formula, method, interface energy [J/m²]
NbCo2Ga on top of GaN (0001), ML-r2SCAN, 2.31
Hf on top of 4H-SiC (000-1), ML-r2SCAN, -0.47
ScSn2 on top of Si (110), ML-r2SCAN, 0.53
VIr on top of InAlP2 (110), ML-r2SCAN, 0.91
TiCu on top of InP (001), ML-r2SCAN, -0.76
Ta2C on top of BP (001), ML-r2SCAN, 1.66
"Ti2In5 on top of Si (111), with segregated Ga", ML-r2SCAN, 0.77
RuZn3 on GaAs(001), ML-r2SCAN, 0.93
LaB6 on top of Si (001), ML-r2SCAN, 1.59
V on top of Ga2AsSb (110), ML-r2SCAN, 0.43
Ni2Ga3 on top of GaP (001), ML-r2SCAN, 1.19
HfSi on top of AlGaN2 (0001), ML-r2SCAN, 0.65
TiAl on O-terminated diamond(001), ML-r2SCAN, -5.28
MgIn on top of InAs (110), ML-r2SCAN, 0.21
α-FeSi2 on top of CdSe (000-1), ML-r2SCAN, 1.67
NiB on top of 4H-SiC (0001), ML-r2SCAN, 1.46
Ti3Pt5 on top of β-Ga2O3 (001), ML-r2SCAN, 0.04
WSi2 on top of CdSe (10-10), ML-r2SCAN, 1.98
GdSi2 on top of CdZnTe2 (110), ML-r2SCAN, -0.32
CaAl2 on top of ZnO (000-1), ML-r2SCAN, -5.15
Au3Zn on top of F-terminated diamond (111), ML-r2SCAN, -4.96
TiZn3 on top of F-terminated diamond (110), ML-r2SCAN, -3.67
TiSb on top of AlSb (001), ML-r2SCAN, 0.87
Sc2Pt on top of GaN (000-1), ML-r2SCAN, -0.51